Predictions of a model fitted to DFT for possibly hypothetical materials (not calculations)

- AcSc₆BTe₉Se₃ (No. 9): ML-r²SCAN+SOC electronic band gap at the r2SCAN+SOC level 0.7 eV
- Ca6SbTe2Pd6 (R3m): ML-DFT-r2SCAN elastic modulus (E) 65 GPa
- In(101) on top of MnP-structured PtSi(011): ML-r²SCAN+rVV10 (remark: this method failed a lab check) metal–substrate work of adhesion W_a (not exceeding 2σ_metal) 1.0 J m-2
- ScCuSn4Bi4 (I4/mmm): ML-r²SCAN+rVV10 stiffness matrix element C66 19 GPa